| formula | symmetry | system | theory | remark | result |
|---|---|---|---|---|---|
| Al0.25In0.75Sb/In0.25Ga0.75Sb on In0.75Al0.25As(001) | - | - | ML-HSE06 + spin-orbit coupling | this method failed a lab check | valence band offset Ev(Al0.25In0.75Sb) − Ev(In0.25Ga0.75Sb) 0.03 eV |
| AcVSn3 intermetallic | P63/mmc | (10-10) surface | ML-DFT (r2SCAN) | - | E_vac − EF 3.76 eV |
| GaSb0.6875As0.3125/In0.6875Al0.3125As0.875Sb0.125 heterostructure, (001) orientation, at the in-plane lattice constant of GaAs | - | - | ML-HSE06 + spin-orbit coupling | this method failed a lab check | conduction band offset Ec(In0.6875Al0.3125As0.875Sb0.125) − Ec(GaAs0.3125Sb0.6875) -0.36 eV |
| platinum antimonide (Pt8Sb) | I4/mmm | - | ML-DFT (r2SCAN) | - | formation energy -0.08 eV atom⁻¹ |
| largely disordered NiZr on top of SiO2 | - | - | ML-DFT (r2SCAN) | a learned potential made the glass | W_sep (unrelaxed) 2.96 J m⁻² |
| nickel iron ruthenium oxide (Ni2FeRuO6) | R3 | - | ML-hybrid DFT (HSE06) | - | ε_inf 7.43 |
| β-Al0.5Ga1.5O3/β-Al0.5In0.25Ga1.25O3 on β-Al1.5In0.5O3(010) | - | - | an ML model of a dielectric-dependent hybrid + spin-orbit coupling | this method failed a lab check | valence band offset Ev(β-Al0.5Ga1.5O3) − Ev(β-Al0.5In0.25Ga1.25O3) -0.03 eV |
| R-3c LaCuO3(01-12) on Fm-3m Ca(100) | - | - | ML-r²SCAN+rVV10 | this method failed a lab check | work of separation 5.92 J m⁻² |
| La2Ni2Zn | P4/mbm | - | ML-DFT (r2SCAN) | - | shear elastic modulus 20.6 GPa |
| lutetium scandium oxide (LuSc3O6) | P21/m | - | ML-hybrid DFT (HSE06) | - | ε_inf 4.24 |
| YbMg3 intermetallic | Pmmn | (021) surface | ML-r²SCAN+rVV10 | - | E_vac − EF 3.50 eV |
| gallium telluride (GaTe) | R-3m | V_Te | ML-hybrid DFT (HSE06) | further charges may be stable | ε(0/1-) − Ev 0.40 eV |
| Ta2Hg4Te3S2 | P-4m2 | - | ML-r²SCAN+rVV10 | - | predicted energy band gap 0.00 eV |
| K2CdSiO4 | I-4 | - | ML-hybrid DFT (HSE06) | - | predicted energy band gap 4.30 eV |
| Cd0.4375Zn0.5625S/ZnTe heterostructure, (001) orientation, at the in-plane lattice constant of InP | - | - | ML-HSE06 + spin-orbit coupling | this method failed a lab check | conduction band offset Ec(ZnTe) − Ec(Zn0.5625Cd0.4375S) 1.09 eV |
| Hf6Th2Ta6S9N9 | P-3m1 | - | ML-r²SCAN+D4 | - | shear elastic modulus 58 GPa |
| Mo2(AsO4)(As2O7) | C2/c | - | ML-hybrid DFT (HSE06) | - | formation energy -1.52 eV atom⁻¹ |
| Ba2Sr3Ca5Hf6Zr4O30 | I4mm | - | ML-hybrid DFT (HSE06) | - | ε_inf 3.90 |
| amorphous 98WO3-2B2O3 (mol%) | - | - | ML-r²SCAN+rVV10 | a learned potential made the glass | gravimetric density 5.28 g/cc |
| TaP2Al4 | I4/mmm | - | ML-DFT (r2SCAN) | - | plasma frequency 4.69 eV |
| indium calcium nitride (In17Ca15N16) | Cmm2 | - | ML-DFT (r2SCAN) | - | predicted energy band gap 0.00 eV |
| Al(SeH)Se | Pm | (11-2) surface, from the bulk band edges | ML-r²SCAN+rVV10 | - | E_vac − E_VBM 6.14 eV |
| barium cobalt mercury arsenide (Ba3Co4Hg2As4) | I4/mmm | - | ML-DFT (r2SCAN) | - | predicted energy band gap 0.00 eV |
| AgZnPS4 | I-4 | - | ML-TASK | - | predicted energy band gap 3.35 eV |